Within ML-r²SCAN, PtCuZn4 [C2/m] is found to have an ωp of 7.73 eV.
Within ML-r²SCAN+rVV10, amorphous Li85Ti15 oxide (remark: a learned potential made the glass) is found to have a density of 2.69 g cm⁻³.
C13H16N6O [P-1] was studied in ML-HSE, where its predicted E_gap equals 4.09 eV.
Dy7SiMoO26 [C2] was studied in ML-r²SCAN and PBEsol, where its ε∞ equals 4.62.
Within ML-r²SCAN, the (201) surface plane of NbFeSi2 (niobium iron silicide) [Pbam] is found to have a work function of 4.45 eV.
Nb3NiF2 [P42/mmc] was studied in ML-r²SCAN, where its formation enthalpy equals -1.16 eV atom⁻¹.
Al17Hf12.7Ge6.5O63.8 glass was studied in ML-r²SCAN with HSE06's shift (remark: a learned potential made the glass; this method failed a lab check), where its predicted Tauc gap equals 5.41 eV.
the In0.25Al0.6875Ga0.0625N/GaN heterojunction (substrate: AlN(0001)) was studied in ML-HSE06 with spin–orbit coupling (remark: this method failed a lab check), where its conduction-band edge of the second layer above that of the first layer equals 0.08 eV.
iron-zirconium-boron glass (62 at.% Fe, 17 at.% Zr and 21 at.% B) was studied in ML-r²SCAN (remark: a learned potential made the glass; the modulus is about 15% above a fully relaxed glass's), where its Young's modulus of elasticity equals 148 GPa.
Ba4CaMg3P3F7 [Cm] was studied in ML-r²SCAN and HSE06, where its total (electronic + ionic) dielectric constant equals 14.4.
Within ML-r²SCAN+rVV10, orthorhombic RuSb2(010) on rhombohedral RbLaS2(10-14) (remark: this method failed a lab check) is found to have a work of separation of 0.43 J/m^2.
the Zn-Nb-Mn compound Zn3Nb2Mn5 [P4/mmm] was studied in ML-r²SCAN, where its formation enthalpy equals -0.03 eV atom⁻¹.
CsRbSc2O4 (cesium rubidium scandium oxide) [P4/nmm] was studied in ML-r²SCAN (remark: without LO-TO splitting), where its ω_max(Γ) equals 702 cm^-1.
Thorium diffusion via vacancies in ThSi2As12Os5 [Im-3] (ion charge: 2, path: the easiest) was studied in ML-r²SCAN on a learned potential's paths, where its diffusion energy barrier equals 3.91 eV.
Within ML-r²SCAN, Ba2NbO3N [Pnma] is found to have a rigidity modulus of 33.7 GPa.
Ag16RhSb7Te8O16 [P1] was studied in ML-r²SCAN+rVV10, where its predicted E_gap equals 0.17 eV.
Within ML-r²SCAN, a dilute Zr solute in Mo [P4132] is found to have an impurity solution energy relative to its pure element of 0.09 eV.
C migration by the interstitial mechanism in LiAlSiC2 [P21/c] (path: the easiest) was studied in ML-r²SCAN on a learned potential's paths, where its diffusion energy barrier equals 1.11 eV.
Within ML-r²SCAN+rVV10 with HSE06 band edges, monoclinic Cu2SnS3(010) grown on SiC(100) [F-43m] is found to have a valence-band edge of the film above that of the substrate of 1.25 eV.
Zn0.4375Cd0.5625Se/InP on GaP(001) was studied in ML-HSE06 with spin–orbit coupling (remark: this method failed a lab check), where its valence-band edge of the first layer above that of the second layer equals -0.39 eV.
the Ga-Zr-Zn compound GaZr6Zn4 [Cmcm] was studied in ML-r²SCAN, where its intrinsic resistivity at 300 K equals 124 uOhm cm.
the GaP(001)–ZrZn interface was studied in ML-r²SCAN, where its interfacial energy σ equals -0.38 J/m^2.
the Bi0.5La0.5ScO3/Ba0.5Pb0.5Hf0.75Ge0.25O3 heterojunction (substrate: GdScO3(001)) was studied in an ML model of a dielectric-dependent hybrid with spin–orbit coupling (remark: this method failed a lab check), where its conduction-band edge of the second layer above that of the first layer equals -0.06 eV.
the AlGaAs2(001)–LaCu2 interface was studied in ML-r²SCAN with HSE06 band edges (remark: this method failed a lab check), where its Schottky barrier Φn equals 0.54 eV.